CuZn in contact with Si(111) by ML-r2SCAN with HSE06 band edges (remark: this method failed a lab check) -> Schottky barrier Φ_n 0.63 eV
Na3CrO6H6 (R-3c, rhombohedral), (11-20)-oriented surface, from the bulk band edges by ML-HSE06 -> valence band maximum below the vacuum level 4.88 eV
AuZnF3 (Pc, monoclinic) by ML-PBE0 (remark: without LO-TO splitting) -> highest optical phonon frequency at Γ 509 cm⁻¹
amorphous As7Se93 by ML-r2SCAN+rVV10 (remark: a learned potential made the glass) -> density (d) 4.21 g/cm^3
amorphous S0.52Te0.21As0.17Ge0.1 by ML-r2SCAN+rVV10 (remark: a learned potential made the glass) -> formation energy per atom (E_form) -0.07 eV/atom
Hf7Sr2O16 (R-3, rhombohedral) by ML-PBE0 (remark: without LO-TO splitting) -> highest optical phonon frequency at Γ 789 cm⁻¹
Pt8CuCo3Al4Sc12 (P-6m2, hexagonal) by ML-r2SCAN -> E_f -0.93 eV/atom
Pd2SrGe3 (Cmcm, orthorhombic) by ML-r2SCAN -> plasma frequency 3.53 eV